Predictions of a model fitted to DFT for real and hypothetical materials

crystal  symmetry  case  theory  remark  (1+/0) donor level above the valence band [eV]
BiIn₃Te₆  #160  native Bi interstitial  ML-r²SCAN+rVV10 with HSE06 band edges  further charges may be stable  0.52
CaZn₂Hg₁₂S₁₅  #2  interstitial H  ML-r²SCAN+rVV10 with HSE06 band edges  further charges may be stable  1.03
monazite-type lanthanum vanadate  -  substitutional Mo on the vanadium site  ML-r²SCAN with HSE06 band edges  further charges may be stable  4.10
ZnGa2Te4  I-4  Si on Ga's site  ML-HSE06 hybrid DFT  further charges may be stable  1.56